An isolated Sn solute atom in A15 Mo was studied in ML-r²SCAN, where its heat of solution from its element equals 0.30 eV.

Within ML-r²SCAN, RbC4O3N2H4I [P21/c] is found to have a shear modulus of 5.8 GPa.

amorphous Zr60Al40 oxynitride with 39% N was studied in ML-r2SCAN+rVV10 (remark: a learned potential made the glass), where its density equals 4.76 g/cm³.

Within ML-r²SCAN, Cu2SiS3 [Fdd2] is found to have an electron effective mass of 0.40 m_e.